ML estimates:

Crystal, Symmetry, Theory, Static dielectric constant ε0
Li₂AuNpO₆ (lithium gold neptunium oxide), "C2/m, no. 12", ML-DFT (r2SCAN), 13.1
Hg₄Mg₄Te₂Se₃O₃, "C2, no. 5", ML-HSEsol, 14.0
KTlZnF₆ (potassium thallium zinc fluoride), "P-31c, no. 163", "ML-r2SCAN+U, with HSE06's ε∞", 6.23
SrSc₂Te₄ (strontium scandium telluride), "C222₁, no. 20", ML-r2SCAN+rVV10, 20.2